Q: What does ML-r²SCAN give for orthorhombic Au3 Cu1 Y3 [No. 44]?
A: The interband contribution to ε_2 at 2 eV is 10.3.

Q: What does ML-r²SCAN give for orthorhombic Ga1 Mo1 Pt6 [No. 31]?
A: The interband contribution to ε_2 at 2 eV is 37.9.

Q: What does ML-r²SCAN give for cubic Cu3 S12 Sc1 V4 [No. 204]?
A: The interband contribution to ε_2 at 2 eV is 10.5.

Task: estimate the ML-r²SCAN result for orthorhombic Ir12 Ni12 Sb7 Si7 Y4 [No. 25].
Answer: interband contribution to ε_2 at 2 eV 18.6

Q: What does ML-r²SCAN give for hexagonal Pd1 Rh1 Sb1 Zn1 [No. 194]?
A: The interband contribution to ε_2 at 2 eV is 11.8.

Task: estimate the ML-r²SCAN result for orthorhombic Ga3 O4 Rh4 [No. 71].
Answer: interband contribution to ε_2 at 2 eV 13.1

Q: What does ML-r²SCAN give for Ba5SrCa6 [Cmmm]?
A: The interband contribution to ε_2 at 2 eV is 5.80.

Q: What does ML-r²SCAN give for SrCd4Sn2 [Cmmm]?
A: The interband contribution to ε_2 at 2 eV is 26.8.

Q: What does ML-r2SCAN+rVV10 give for rhombohedral As2 Bi13 Ga1 Mg1 Sn2 [No. 160]?
A: The interband contribution to ε_2 at 2 eV is 31.8.

Q: What does ML-r²SCAN give for cubic B6 Hf3 Pd20 [No. 225]?
A: The interband contribution to ε_2 at 2 eV is 20.2.

Task: estimate the ML-r²SCAN result for monoclinic As1 Mg2 Sn6 Zn1 [No. 12].
Answer: interband contribution to ε_2 at 2 eV 24.5

Task: estimate the ML-r²SCAN result for HfNb4Ti5 [P4/mmm].
Answer: interband contribution to ε_2 at 2 eV 15.9

Task: estimate the ML-r²SCAN result for tetragonal Al4 As1 Pd3 Sc2 [No. 115].
Answer: interband contribution to ε_2 at 2 eV 14.7

Q: What does ML-r²SCAN give for cubic Ag4 Ca1 Co1 [No. 216]?
A: The interband contribution to ε_2 at 2 eV is 13.0.

Q: What does ML-r2SCAN+rVV10 give for triclinic Ca1 Pt1 Sb2 [No. 2]?
A: The interband contribution to ε_2 at 2 eV is 15.5.

Task: estimate the ML-r²SCAN result for HfGa2Rh [Cmcm].
Answer: interband contribution to ε_2 at 2 eV 20.5

Q: What does ML-r²SCAN give for rhombohedral As1 Se1 Te2 [No. 166]?
A: The interband contribution to ε_2 at 2 eV is 5.38.

Task: estimate the ML-r²SCAN result for Sc12In3Fe6Cu2Ag [Pmm2].
Answer: interband contribution to ε_2 at 2 eV 14.0

Task: estimate the ML-r²SCAN result for orthorhombic Au1 Cu2 Pb1 Pd5 Sn8 [No. 17].
Answer: interband contribution to ε_2 at 2 eV 21.8

Task: estimate the ML-r²SCAN result for Ni3Pd [P2/c].
Answer: interband contribution to ε_2 at 2 eV 19.7

Task: estimate the ML-r²SCAN result for cubic La1 Ru1 Sn1 [No. 216].
Answer: interband contribution to ε_2 at 2 eV 16.5

Q: What does ML-r²SCAN give for orthorhombic Os1 Sr1 Zr1 [No. 62]?
A: The interband contribution to ε_2 at 2 eV is 15.4.

Task: estimate the ML-r²SCAN result for hexagonal Ga1 La1 Pd1 [No. 189].
Answer: interband contribution to ε_2 at 2 eV 18.6

Task: estimate the ML-r²SCAN result for orthorhombic In1 Ir1 Sn1 [No. 64].
Answer: interband contribution to ε_2 at 2 eV 11.9

Task: estimate the ML-r²SCAN result for tetragonal Mn1 Pt9 Y2 [No. 123].
Answer: interband contribution to ε_2 at 2 eV 24.7

Task: estimate the ML-r²SCAN result for Ba3Ga11 [Immm].
Answer: interband contribution to ε_2 at 2 eV 25.4

Task: estimate the ML-r²SCAN result for Ba6AlSn2Pt2Au3 [P4/mmm].
Answer: interband contribution to ε_2 at 2 eV 11.7

Q: What does ML-r²SCAN give for cubic Mg1 V4 Zr1 [No. 216]?
A: The interband contribution to ε_2 at 2 eV is 26.9.

Q: What does ML-r²SCAN give for tetragonal Hf1 Ir3 Ti4 [No. 123]?
A: The interband contribution to ε_2 at 2 eV is 24.7.

Q: What does ML-r²SCAN give for monoclinic Ba9 Cu4 In3 [No. 11]?
A: The interband contribution to ε_2 at 2 eV is 12.6.

Task: estimate the ML-r²SCAN result for cubic La2 P1 Rh6 [No. 225].
Answer: interband contribution to ε_2 at 2 eV 19.2

Task: estimate the ML-r²SCAN result for Pa3BiB6Ir11Pd3 [Cm].
Answer: interband contribution to ε_2 at 2 eV 24.9